Estimates, from a fitted model

Columns: ML-estimated average volume per atom [Å³]; ML-estimated formation enthalpy [eV atom⁻¹]; ML-estimated Debye θ [kelvins]
CeSi3Ni: 16.92, -0.71, 408
K2V2W2Se: 22.6, -0.29, 202
Ca12Zn3WC3N16: 14.77, -0.9, 408
La2N2CO2 (P-3m1): 16.21, -2.3, 285
Zr5Cu4H5I4SN (C2/m): 17.33, -0.8, 253
N4Sr3W: 18.46, -1.1, 294
GdPdRh4: 16.37, -0.40, 300
ScH4C6SeN2F3: 12.71, -0.75, 252
Cs2Cu3P4H4O12: 14.49, -1.8, 278
Nb3Br7: 25.6, -1.1, 182
Li9In3As8O29: 11.86, -1.9, 430
Na2Ca2Ge2O7: 14.07, -2.5, 424
SrLiSn: 28.2, -0.58, 244
Fe2Te7Br2O17 (P2/c): 16.04, -1.2, 262
Y1.94Sm0.06CuW2Se2O14: 13.43, -2.2, 350
Sm4CuC2Cl3: 21.2, -1.4, 267
SeF4 (P212121): 15.61, -1.7, 186
TaAg: 17.40, 0.16, 266
CuRu5C17O16 (P-1): 16.31, -0.61, 263
Au3Rh2In3: 18.17, -0.33, 201
magnesium cobalt hydride (Mg2CoH5): 8.29, -0.27, 639
Ba3Nd0.96Yb0.04Ru2O9: 14.82, -2.5, 347
ScSiSe3: 24.1, -1.2, 229
TbTiNbO6: 12.17, -3.4, 481